Machine-learning estimates, not calculations

At the estimated r2SCAN+rVV10 level, Pm-3m NbO(110) on F-43m InAs(110) (remark: this method failed a lab check: work of separation) shows a work of separation W_sep of 2 J/m2.
According to estimated r2SCAN+rVV10, cubic germanium telluride (110) covered by hexagonal carbon(0001) (remark: this method failed a lab check: work of separation) has a work of separation W_sep of 0.3 J/m2.
At the estimated r2SCAN+rVV10 level, orthorhombic SrSn(111) covered by cubic titanium nitride (100) shows a work of separation W_sep of 0.8 J/m2.
According to estimated r2SCAN+rVV10, rhombohedral molybdenum disulfide (0001) covered by cubic zinc selenide (100) has a work of separation W_sep of 0.3 J/m2.
At the estimated r2SCAN+rVV10 level, orthorhombic silver metagermanate (001) covered by rhombohedral nickel carbide (10-14) (remark: this method failed a lab check: work of separation) shows a work of separation W_sep of 3 J/m2.
At the estimated r2SCAN+rVV10 level, Fm-3m NbN(100) on P63/mmc BN(0001) (remark: this method failed a lab check: work of separation) shows a work of separation W_sep of 0.4 J/m2.
According to estimated r2SCAN+rVV10, Cmcm TiSi2(010) on Fm-3m Mg2Sn(111) (remark: this method failed a lab check: work of separation) has a work of separation W_sep of 1.5 J/m2.
According to estimated r2SCAN+rVV10, cubic TbHg(100) covered by cubic Ni3Ge(111) has a work of separation W_sep of 3.2 J/m2.
At the estimated r2SCAN+rVV10 level, H-phase Ti2AlN(10-10) covered by hexagonal Hf3Al3C5(0001) shows a work of separation W_sep of 1.6 J/m2.
At the estimated r2SCAN+rVV10 level, sulvanite-type copper vanadium selenide (100) covered by rhombohedral NaInS2(10-14) shows a work of separation W_sep of 0.8 J/m2.
At the estimated r2SCAN+rVV10 level, orthorhombic dinickel silicide (001) covered by tetragonal titanium hydride (112) shows a work of separation W_sep of 3 J/m2.
According to estimated r2SCAN+rVV10, tetragonal barium orthostannate (001) covered by orthorhombic barium chloride (100) has a work of separation W_sep of 0.3 J/m2.
According to estimated r2SCAN+rVV10, β-Zr2N2S(0001) covered by cubic barium fluoride (111) has a work of separation W_sep of 0.5 J/m2.
According to estimated r2SCAN+rVV10, cubic strontium sulfide (100) covered by cubic germanium telluride (111) has a work of separation W_sep of 0.4 J/m2.
According to estimated r2SCAN+rVV10, orthorhombic BaSiN2(010) covered by hexagonal NdGa2(0001) (remark: this method failed a lab check: work of separation) has a work of separation W_sep of 0.9 J/m2.
At the estimated r2SCAN+rVV10 level, tetragonal terbium oxytelluride (103) covered by cubic ScPd3(110) (remark: this method failed a lab check: work of separation) shows a work of separation W_sep of 1.8 J/m2.
At the estimated r2SCAN+rVV10 level, orthorhombic strontium zinc oxide (001) covered by γ-Ni(100) (remark: this method failed a lab check: work of separation) shows a work of separation W_sep of 1.9 J/m2.
At the estimated r2SCAN+rVV10 level, P-6m2 ZrTe(10-10) on Pnma LaCrO3(001) (remark: this method failed a lab check: work of separation) shows a work of separation W_sep of 0.7 J/m2.
At the estimated r2SCAN+rVV10 level, CrB-type nickel monoboride (010) covered by hexagonal titanium monoselenide (10-10) shows a work of separation W_sep of 1.5 J/m2.
According to estimated r2SCAN+rVV10, bcc cesium(110) covered by NaCl-type gadolinium antimonide (100) has a work of separation W_sep of 0.9 J/m2.
At the estimated r2SCAN+rVV10 level, orthorhombic LaOS(110) covered by monoclinic zirconium triselenide (101) shows a work of separation W_sep of 0.6 J/m2.
At the estimated r2SCAN+rVV10 level, the barium(110)/niobium disilicide (11−21) interface (remark: this method has passed no lab check, and failed one on pairs that react) shows a work of separation W_sep of 1.8 J/m2.
According to estimated r2SCAN+rVV10, rutile-type ruthenium dioxide (110) covered by orthorhombic zirconium monosilicide (111) has a work of separation W_sep of 3.2 J/m2.
According to estimated r2SCAN+rVV10, cubic Co2MnSi(110) covered by NaCl-type indium monotelluride (111) has a work of separation W_sep of 1.8 J/m2.